| compound | space group | theory | plasma frequency [eV] |
|---|---|---|---|
| Sc₄Co₂PdZn | R3̄m | ML-r2SCAN meta-GGA | 3.62 |